Surrogate-model predictions

Calculations on P on Ga's site next to Sr on In's site in In0.5Ga0.5As, with In and Ga in alternate (001) planes (the real alloy is mostly random) with ML-predicted HSE06 yield a binding energy with pair and constituents neutral of 1.15 eV.